Properties predicted by machine learning for materials that may not exist (not first-principles results).

ML-r2SCAN+rVV10 run on Ac2SnCl2 (R-3m) finished: hole effective mass along the c axis = 12.7 m_0
ML-r2SCAN run on cubic InAu2Ga (#225) finished: Pugh ratio (K/G) = 8.03
ML-r2SCAN run on cubic Y2ZnIn (#225) finished: interband imaginary permittivity ε″ at 0.5 eV = 10.8
ML-r2SCAN+U shifted to the HSE06 gap run on rhombohedral Sc6TiMo3O15 (#161) finished: birefringence Δn at long wavelengths = 0.042